# Approximate values from a learned model for materials that may not exist

[an ML model of the study of adsorption in HSE06 (starting from r²SCAN's structures)] tantalum gallium arsenide Ta₅Ga₂As [I4/mcm], (001) surface: DFT-HSE06 adsorption energy of atomic hydrogen = -1.29 eV
[ML-DFT (r2SCAN)] Cd on Cd2SeTe(110): interfacial energy = 0.40 J/m^2